Estimated by a model fitted to DFT

| Compound | Method | Remark | Result |
|---|---|---|---|
| P42/mnm Bi2MgO6(110) on F-43m GaP(110) | surrogate r²SCAN+rVV10 | - | work of separation per unit area 2.15 J/m^2 |
| ZrTe₃(001) [P2₁/m] on top of Ba₃P₄(100) [Fdd2] | surrogate r²SCAN+rVV10 | this method failed a lab check: work of separation | work of separation per unit area 0.65 J/m^2 |
| Pm-3m MgPd(110) on Pnma CsPbBr3(010) | surrogate r²SCAN+rVV10 | this method failed a lab check: work of separation | work of separation per unit area 0.82 J/m^2 |
| Pm-3m SrTl(110) on Pm-3m SrHg(110) | surrogate r²SCAN+rVV10 | - | work of separation per unit area 1.4 J/m^2 |
| Tc(0001) [P6₃/mmc] on top of TaB₂(101̄1) [P6/mmm] | surrogate r²SCAN+rVV10 | - | work of separation per unit area 4.1 J/m^2 |
| MgAu(111) [Pm3̄m] on top of CuAu₃(110) [Pm3̄m] | surrogate r²SCAN+rVV10 | - | work of separation per unit area 2.71 J/m^2 |
| NiSi₂(110) [Fm3̄m] on top of NbB(001) [Cmcm] | surrogate r²SCAN+rVV10 | - | work of separation per unit area 3.29 J/m^2 |
| VP(101̄0) [P6₃/mmc] on top of TiO(201̄) [C2/m] | surrogate r²SCAN+rVV10 | - | work of separation per unit area 2.18 J/m^2 |
| Nb₂Se₃(101̄) [P2₁/m] on top of GeSe(100) [Pnma] | surrogate r²SCAN+rVV10 | this method failed a lab check: work of separation | work of separation per unit area 0.35 J/m^2 |
| La(110) [Fm3̄m] on top of TiSi₂(010) [Cmcm] | surrogate r²SCAN+rVV10 | - | work of separation per unit area 2.97 J/m^2 |
| NaH(100) [Fm3̄m] on top of Cs₂PtC₂(112̄0) [P3̄m1] | surrogate r²SCAN+rVV10 | - | work of separation per unit area 0.38 J/m^2 |
| Au(110) [Fm3̄m] on top of CuAu₃(110) [Pm3̄m] | surrogate r²SCAN+rVV10 | - | work of separation per unit area 2.97 J/m^2 |
| AgMg(110) on a ZrO₂(001) (baddeleyite structure) substrate | surrogate r²SCAN+rVV10 | this method failed a lab check: a work of adhesion's change between two substrates | interface separation energy 1.16 J/m^2 |
| VB₂(101̄1) [P6/mmm] on top of InN(112̄0) [P6₃mc] | surrogate r²SCAN+rVV10 | this method failed a lab check: work of separation | work of separation per unit area 1.95 J/m^2 |
| TeO₂(101) [P4₁2₁2] on top of SrCaSi(100) [Pnma] | surrogate r²SCAN+rVV10 | - | work of separation per unit area 2.4 J/m^2 |
| ZrRu(111) [Pm3̄m] on top of FeP₂(101) [Pnnm] | surrogate r²SCAN+rVV10 | this method failed a lab check: work of separation | work of separation per unit area 4.19 J/m^2 |
| PtSi(011) [Pnma] on top of Ta(110) [Im3̄m] | surrogate r²SCAN+rVV10 | - | work of separation per unit area 3.94 J/m^2 |
| P42/mnm IrO2(100) on Pca21 ZrO2(110) | surrogate r²SCAN+rVV10 | this method failed a lab check: work of separation | work of separation per unit area 1.69 J/m^2 |
| NdOCl(001) [P4/nmm] on top of Bi₂O₂S(110) [Pnnm] | surrogate r²SCAN+rVV10 | - | work of separation per unit area 0.34 J/m^2 |
| Zr₃Al₃C₅(0001) [P6₃/mmc] on top of Be(101̄1) [P6₃/mmc] | surrogate r²SCAN+rVV10 | - | work of separation per unit area 2.27 J/m^2 |
| Zr₃AlN(001) [Cmcm] on top of Ta₂GaC(0001) [P6₃/mmc] | surrogate r²SCAN+rVV10 | - | work of separation per unit area 3.88 J/m^2 |
| Sr(001) on Si-ended La2SiO5(010) (X1 oxyorthosilicate structure) | surrogate r²SCAN+rVV10 | this method failed a lab check: a work of adhesion's change between two substrates | interface separation energy 0.8 J/m^2 |
| ZnAl₂O₄(110) [Fd3̄m] on top of GaP(110) [F4̄3m] | surrogate r²SCAN+rVV10 | - | work of separation per unit area 1.21 J/m^2 |
| Fm-3m ZrC(100) on Pnma P2O5(100) | surrogate r²SCAN+rVV10 | this method failed a lab check: work of separation | work of separation per unit area 0.4 J/m^2 |
| SrAg₅(0001) [P6/mmm] on top of SiO₂(101) [P4₁2₁2] | surrogate r²SCAN+rVV10 | this method failed a lab check: work of separation | work of separation per unit area 2.09 J/m^2 |
| MgAl₂O₄(111) [Fd3̄m] on top of CaNb₂O₄(010) [Pbcm] | surrogate r²SCAN+rVV10 | - | work of separation per unit area 2.92 J/m^2 |
| Ir₂Si(010) [Pnma] on top of Cr₅B₃(101) [I4/mcm] | surrogate r²SCAN+rVV10 | - | work of separation per unit area 5.13 J/m^2 |
| Pt₂Si(100) [I4/mmm] on top of NdS₂(100) [P2₁/c] | surrogate r²SCAN+rVV10 | this method failed a lab check: work of separation | work of separation per unit area 1.34 J/m^2 |
| Mo(110) on Ca-ended CaSnO3(010) (orthorhombic perovskite structure) | surrogate r²SCAN+rVV10 | this method failed a lab check: a work of adhesion's change between two substrates | interface separation energy 1.46 J/m^2 |
| Nb(110) on OsO2(101) (rutile structure) | surrogate r²SCAN+rVV10 | this method has passed no lab check, and failed one on pairs that react | interface separation energy 4.6 J/m^2 |
| Cmce Ga(001) on R-3 ZnGeO3(0001) | surrogate r²SCAN+rVV10 | this method failed a lab check: work of separation | work of separation per unit area 0.83 J/m^2 |
| Cu₃Al(001) [Pmmn] on top of FeNi(101) [P4/mmm] | surrogate r²SCAN+rVV10 | - | work of separation per unit area 3.81 J/m^2 |